These calculated values have been blurred a little, so none is exact

crystal & space group & system & functional & remark & result \\
\hline
2H-MoS2 & - & O substitutional on S paired with a Ti substitutional on Mo & approximate HSE & - & association energy for O_S^{0} + Ti_Mo^{-} → (O_S-Ti_Mo)^{-} (isolated defects minus complex) 0.37 eV \\
zinc-blende ZnSe & F-43m & N on Se's site next to a vacancy of Se & approximate HSE & - & association energy for neutral pair from neutral constituents (isolated defects minus complex) 1.51 eV \\
InGaZnO4 & P2/m & Al on Ga's site next to Hf on In's site, an ordered alloy & approximate HSE & - & association energy for EF at the VBM (isolated defects minus complex) 0.23 eV \\
ordered Hf0.5Zr0.5O2 & Pc & La substitutional on Zr paired with a N substitutional on O, compositionally ordered alloy & approximate HSE & - & association energy for La_Zr^{-} + N_O^{+} → (La_Zr-N_O)^{0} (isolated defects minus complex) 0.35 eV \\
zircon-type HfO4Si & - & Ti substitutional on Hf paired with an O vacancy & approximate HSE & - & association energy for Ti_Hf^{0} + V_O^{+} → (Ti_Hf-V_O)^{+} (isolated defects minus complex) 1.45 eV \\
α-quartz O2Si & P3221 & Al substitutional on Si paired with a B substitutional on Si & approximate HSE & the host may rearrange around Al_Si–B_Si(0) & association energy for Al_Si^{0} + B_Si^{0} → (Al_Si-B_Si)^{0} (isolated defects minus complex) 1.65 eV \\
monoclinic ZrO2 & P21/c & Ta on Zr's site next to a vacancy of Zr & approximate HSE & the host may rearrange around Ta_Zr–v_Zr(0); the host may rearrange around v_Zr(-1); v_Zr can rearrange into a lower defect & association energy for Ta_Zr^{+} + V_Zr^{-} → (Ta_Zr-V_Zr)^{0} (isolated defects minus complex) 0.41 eV \\
wurtzite GaN & - & As substitutional on N paired with a Cd substitutional on Ga & approximate HSE & As_N–Cd_Ga(+3) can rearrange into a lower defect; As_N–Cd_Ga can rearrange into a lower defect & association energy for As_N^{+} + Cd_Ga^{+} + h⁺ → (As_N-Cd_Ga)^{3+} (isolated defects minus complex) 1.97 eV \\
monoclinic HfO2 & - & Si substitutional on Hf paired with a N interstitial defect & approximate HSE & the host may rearrange around Si_Hf–N_i(-3); N_i(-3) can rearrange into a lower defect; the host may rearrange around N_i(-3); N_i can rearrange into a lower defect & association energy for Si_Hf^{0} + N_i^{3-} → (Si_Hf-N_i)^{3-} (isolated defects minus complex) 1.83 eV \\
cubic AsB & - & C substitutional on As paired with a C substitutional on As & approximate HSE & - & association energy for neutral pair from neutral constituents (isolated defects minus complex) -0.07 eV \\
wurtzite AlN & - & Sc substitutional on Al paired with an Al vacancy & approximate HSE & Sc_Al–v_Al can rearrange into a lower defect; v_Al can rearrange into a lower defect & association energy for Sc_Al^{0} + V_Al^{0} → (Sc_Al-V_Al)^{0} (isolated defects minus complex) -0.12 eV \\
monoclinic Ga2O3 & - & Hf substitutional on Ga paired with a Ga vacancy & approximate HSE & the host may rearrange around Hf_Ga–v_Ga(+1); Hf_Ga–v_Ga can rearrange into a lower defect; v_Ga can rearrange into a lower defect & association energy for Hf_Ga^{+} + V_Ga^{0} → (Hf_Ga-V_Ga)^{+} (isolated defects minus complex) 0.06 eV \\